Surrogate-model predictions

Formula  Symmetry  System  Functional  Remark  Result
cubic Y2O3  -  Cl_O–Na_i complex  surrogate HSE06  shallow levels aren't counted  E_CBM - E(2+/1+) 0.89 eV
baddeleyite-type HfO2  -  As_Hf–Cu_i complex  surrogate HSE06  -  binding energy of the complex for As_Hf^1- + Cu_i^1- -> (As_Hf–Cu_i)^2- (positive = bound) 1.79 eV
rutile GeO2  P4_2/mnm, no. 136  interstitial N (N_i) diffusion, +3 charge state  ML-predicted HSE06  -  migration barrier 1.19 eV
rhombohedral LaAlO3  R-3c, no. 167  O_La–Al_i complex  surrogate HSE06  shallow levels aren't counted  E(1−/2−) - E_VBM 4 eV
β-Ga2O3  C2/m, no. 12  Ag_Ga–F_O complex  ML-predicted HSE06  -  binding energy of the complex for Ag_Ga^0 + F_O^1+ -> (Ag_Ga–F_O)^1+ (positive = bound) 0.63 eV
zinc-blende CdTe  F-43m, no. 216  interstitial Ge (Ge_i) diffusion, +4 charge state  estimated HSE06  -  migration barrier 1.3 eV
sphalerite ZnSe  -  Be_i–Li_i complex  estimated HSE06  shallow levels aren't counted  E(3+/1+) - E_VBM 1.54 eV
alpha-Al2O3  R-3c, no. 167  C_Al–Ni_i complex  surrogate HSE06  shallow levels aren't counted  E(2−/3−) - E_VBM 6.15 eV
MgO  Fm-3m  interstitial H next to interstitial Mn  surrogate HSE06  shallow levels aren't counted  E(4+/3+) - E_VBM 1.31 eV
monoclinic ZrO2  P21/c  Ga on O's site next to a vacancy of Zr  estimated HSE06  -  binding energy of the complex for neutral defects (positive = bound) 8.05 eV
C  Fd-3m  Fe migration by the vacancy mechanism, diamond-cubic, on C's site, paired with a vacancy of C, charge +1  surrogate r2SCAN  -  migration barrier 7.8 eV
cubic GaAs  -  complex formed by In replacing Ga and a vanadium interstitial defect  ML-estimated HSE06  shallow levels aren't counted  E(1+/0) - E_VBM 1.17 eV